Machine-learning estimates, not calculations

At the ML-r2SCAN+rVV10 level, tetragonal BaTiO3(110) on Sb2Se3(100) shows a work of separation of 0.46 J/m2.
At the ML-r2SCAN+rVV10 level, Be(10-10) on ScTaO4(11-1) (remark: this method failed a lab check: work of separation) shows a work of separation of 1.39 J/m2.